Output of a DFT surrogate for known or invented materials (not calculations)

MgCu₄P₂ (space group Cmmm, orthorhombic) / ML-r2SCAN / bulk elastic modulus 112 GPa
Y₆Zn₇ (space group P3̄m1, trigonal) / ML-r2SCAN / estimated energy gap 0.00 eV
SrAu₂SiSe₄(001) surface (space group I222, orthorhombic), from the bulk band edges / ML-HSE06 / valence band maximum below the vacuum level 5.31 eV
RuGa–α-Ga₂O₃(0001) interface / ML-r2SCAN with HSE06 band edges (remark: this method failed a lab check) / Schottky barrier height for electrons 1.14 eV
SiMo₂O₆ (space group P4/m, tetragonal) / ML-r2SCAN / formation energy -2.29 eV per atom
Sr₁₀LaYSe₁₂ (space group C2/m, monoclinic) / ML-r2SCAN+rVV10 / plasma frequency 2.59 eV
Y₄Si₃H₄Zn₄F₁₀ (space group C2/m, monoclinic) / ML-HSE06 / estimated energy gap 1.19 eV
ZnIn₂Te₂S₂ (space group C2, monoclinic) / ML-r2SCAN+rVV10 / electron effective mass m* 0.185 m0
Cs2Cu3O4 (space group C2/m) / ML-r2SCAN+U / bulk elastic modulus 41.8 GPa
Ta(110)/LiYF₄(101) interface / ML-r2SCAN+rVV10 with HSE06 band edges / Schottky barrier height for electrons 3.51 eV
Mg8Cu2Ni7O20 (space group P-1) / ML-r2SCAN+U and HSE06 / static dielectric constant ε0 11.5
SrFe₂I₈ (space group C2/m, monoclinic) / ML-r2SCAN+U+rVV10 / mh 2.57 m0
Pd₅Zn₄La(100) surface (space group Cmmm, orthorhombic) / ML-PBEsol / electron work function 3.96 eV
Li₃Ag₉Te₂ (space group P3̄, trigonal) / ML-HSE06 / estimated energy gap 0.00 eV
a-SiO₂/a-HfO₂ interface with Ca–Tl oxide interlayer (cation ratio 50:50, total cation dose 10.9×10¹⁴ cm⁻²) / ML-r2SCAN (remark: a learned potential made the glass; this method failed a lab check; the HfO2 is largely crystalline) / threshold voltage shift -1.025 V
Li2FeO3 (space group C2/m) / ML-r2SCAN / static dielectric constant ε0 20.0
BaO(100) (Fm3̄m) deposited on BiOBr(001) (P4/nmm) / ML-r2SCAN+rVV10 with HSE06 band edges / valence band offset Ev(BaO) − Ev(BiOBr) 2.57 eV
Li₂Ti₅Te₃O₂₀ (space group Pna2₁, orthorhombic) / ML-r2SCANh (remark: without LO-TO splitting) / highest optical phonon frequency at Γ 906 cm⁻¹
β-AlGaO₃–β-Ga₂O₃ heterointerface, strained to β-Al₀.₇₅Ga₁.₂₅O₃ (010) / an ML model of a dielectric-dependent hybrid + SOC (remark: this method failed a lab check) / conduction band offset Ec(β-Ga₂O₃) − Ec(β-AlGaO₃) -1.14 eV
Pb₂TiO₅ (space group Pbam, orthorhombic) / ML-r2SCAN+rVV10, averaged at 300 K / ⟨mh*⟩ 1.91 m0
Cs₂Gd₂SeS₃ (space group P3m1, trigonal) / ML-r2SCAN+rVV10 / Tr(κL)/3 of the isotopically pure material at 300 K (BTE, r2SCAN functional) 2.92 W/(m·K)
ordered Hf₀.₇₅Zr₀.₂₅S₂ (space group R3̄m, rhombohedral), substitutional Cl on the S site, in the growth that favours it most / ML-r2SCAN+rVV10 with HSE06 band edges (remark: further charges may be stable) / formation energy (EF = Eg/2) -0.37 eV
K₁₂Na₄Sb₂At₃Br₁₉ (space group C2, monoclinic) / ML-r2SCAN+rVV10 / mh 7.4 m0
W on AlN(10-10) / ML-r2SCAN / specific interfacial energy 3.26 J/m^2
amorphous Al37Sn28Ga19Zn16 oxide / ML-r2SCAN (remark: a learned potential made the glass) / low-frequency dielectric constant 11.7
HgZnSnS₄(100) surface (space group I4̄, tetragonal) / ML-r2SCAN / E_surf 0.40 J/m^2
amorphous HfₓTi₁₋ₓO₂ (x = 0.9)/1L MoTe₂ / ML-r2SCAN with hybrid band edges (remark: a learned potential made the glass; this method failed a lab check) / ΔEc (Hf₀.₉Ti₀.₁O₂ relative to MoTe₂) 1.37 eV
CaMg(SO₄)₂ (space group P3̄m1, trigonal) / ML-GW (G0W0@r2SCAN) / estimated energy gap 9.55 eV
YHfF₇(102̄) surface (space group P2₁, monoclinic) / ML-r2SCAN+rVV10 / valence band maximum below the vacuum level 9.86 eV
In0.125Al0.875As0.0625Sb0.9375/GaAs0.875Sb0.125 on GaSb(110) / ML-HSE06 + SOC (remark: this method failed a lab check) / valence band offset Ev(In₀.₁₂₅Al₀.₈₇₅As₀.₀₆₂₅Sb₀.₉₃₇₅) − Ev(GaAs₀.₈₇₅Sb₀.₁₂₅) -0.09 eV
ZnₓCd₁₋ₓS (x = 0.5)–AlAs₁₋ₓPₓ (x = 0.3125) heterointerface, strained to GaAs (110) / ML-HSE06 + SOC (remark: this method failed a lab check) / conduction band offset Ec(AlAs₀.₆₈₇₅P₀.₃₁₂₅) − Ec(Zn₀.₅Cd₀.₅S) 0.46 eV
Pt₂Cu₅Au (space group I4/mmm, tetragonal) / ML-r2SCAN / plasma frequency 6.24 eV